Estimates, from a fitted model

For each compound: ML-estimated band gap [electron volts]; ML-estimated static relative permittivity; ML-estimated formation enthalpy [eV/atom]
ErV0.92P0.08O4 (space group P-1) | 3.58 11.1 -3.2
Li3DyAs2 | 0.97 19.5 -1.1
TlAs0.05Sb2.95S5 | 1.69 52 -0.32
TaAg3Se4 | 2.26 5.7 -0.45
LaSe0.12S1.88 | 2.37 17.3 -2.1
Pr3Al0.08B0.92WO9 | 3.66 18.0 -3.2
Na2GeSeO6 (space group R3) | 4.40 8.5 -1.6
Cu0.9O0.1C2N3 | 3.63 4.86 0.35
InTe0.7S0.3 | 0.60 22.8 -0.46
Mg3As0.2Sb1.8 | 0.82 25.2 -0.51
ErPdSb | 0.22 18.2 -1.2
Ca15Mo3W2N20 | 2.52 14.1 -1.1
K2OsI0.75Br5.25 | 1.57 8.0 -1.1
LiCdSb | 0.62 18.9 -0.44
GaSb2Se4Cl | 1.44 37.8 -0.50
K10Ge4Cd4S17 | 3.08 8.2 -1.1
Al0.81In0.19As0.75Sb0.25 | 1.71 11.7 -0.45
Zr0.95Br0.05Se3 | 1.16 12.2 -1.3
Ag12La4S13 (space group I-43m) | 1.85 14.8 -0.9
KGe3P3 | 1.90 13.0 -0.29
Lu(ClO3)3 | 7.08 6.1 -0.69
Al0.95Ga0.05N | 5.88 9.1 -1.6
Zn4As3 | 0.95 18.8 -0.24
KAl0.03Ga0.97S2 | 3.58 8.4 -1.3